Neural-network predictions for possibly hypothetical materials (not first-principles results)

With ML-DFT-r2SCAN, we obtain for Au3 Fe1 Ta1 Zn3 (Pmm2, orthorhombic) a cohesive energy with SOC of 3.48 eV per atom.

Calculations on Bi2 Pd4 Rh1 Sb2 (C2/m, monoclinic) with ML-r²SCAN+rVV10 yield a cohesive energy with SOC of 3.85 eV per atom.